Estimates, from a fitted model

Columns: ML-estimated energy of formation [eV/atom]; ML-estimated Debye temperature Θ_D [K]
LuMg2 (P6_3/mmc, no. 194) = -0.09, 270
Gd5P3 = -1.4, 250
F2Hf = -3.1, 310
Cl5P (P6_3/mmc, no. 194) = -0.75, 160
C6Ir23 = 0.00, 380
K2O4Te3 = -1.3, 220
Sr2I1.88Cl0.12O = -2.5, 160
GeMn3Se5 = -0.67, 230
LuSn3 (P6_3/mmc, no. 194) = -0.46, 180
Cs2O3Zr = -2.8, 230
Br2IRb = -1.1, 110
Cs4FeO6Sb = -1.8, 200
Br4Os = -0.31, 120
H3Mg5 = -0.11, 510
CsO5PrRbTa = -3.0, 270
Cu3In = -0.06, 270
YMo2 = 0.01, 290
GaMnRu2 = -0.29, 430
Pd2Zn3 = -0.52, 330
In1.8Ni0.2O3 = -1.8, 420
I3NiO9Tl = -0.54, 230
Al7Se10 = -1.2, 270
Ag2F6Si = -2.4, 220
DyW2 = 0.04, 260
MgO9Sr3Ta2 = -3.3, 450
P2/c Hg2TeO4 = -0.8, 150
As3Te5 = -0.06, 180
Cs8Ge44 = -0.10, 240
Si3Ti = -0.45, 690
Rb2YReI9 = -1.0, 97
MgO6Sr2Te = -2.7, 510
Cs2F6NaNd = -3.6, 240